crystal & method & remark & Young's modulus [GPa] \\
\hline
amorphous Fe0.62Ni0.05Si0.06B0.27 & ML-r2SCAN & a learned potential made the glass; the modulus is about 15% above a fully relaxed glass's & 194 \\
amorphous Ge0.63As0.37 & ML-r2SCAN+rVV10 & a learned potential made the glass & 58 \\
amorphous Hf0.49Ti0.35Al0.16O1.92 & ML-r2SCAN+rVV10 & a learned potential made the glass & 141 \\
amorphous HfSiOxNy (Hf:Si = 87:13, O:N = 78:22) & ML-r2SCAN+rVV10 & a learned potential made the glass & 151 \\
amorphous Yb51Si49 oxynitride with 50% N & ML-r2SCAN+rVV10 & a learned potential made the glass & 132 \\
amorphous Sn37Ga30Zn19In14 oxide & ML-r2SCAN+rVV10 & a learned potential made the glass & 118 \\
amorphous Sc0.63H0.37 (1.947 g/cm3) & ML-r2SCAN+rVV10 & a learned potential made the glass & 65 \\
amorphous Si77Y23 oxynitride with 77% N & ML-r2SCAN+rVV10 & a learned potential made the glass & 176 \\
amorphous Si53Y29Sr18 oxide & ML-r2SCAN+rVV10 & a learned potential made the glass & 78 \\
amorphous SiAlOxNy (Si:Al = 60:40, O:N = 51:49) & ML-r2SCAN+rVV10 & a learned potential made the glass & 177 \\
amorphous Ta0.39W0.12B0.41N0.08 & ML-r2SCAN & a learned potential made the glass; the modulus is about 15% above a fully relaxed glass's & 290 \\
amorphous In0.07Ge0.83S0.1 & ML-r2SCAN+rVV10 & a learned potential made the glass & 75 \\
amorphous Co0.62Zr0.14Mo0.13Si0.11 & ML-r2SCAN & a learned potential made the glass; the modulus is about 15% above a fully relaxed glass's & 153 \\
amorphous Si0.65Y0.2Sr0.15O1.75 & ML-r2SCAN+rVV10 & a learned potential made the glass & 73 \\
amorphous Ga0.24Sb0.12Te0.35S0.29 & ML-r2SCAN+rVV10 & a learned potential made the glass & 27 \\
amorphous Hf0.48Zr0.23Nb0.17Al0.12O2.025 & ML-r2SCAN+rVV10 & a learned potential made the glass & 134 \\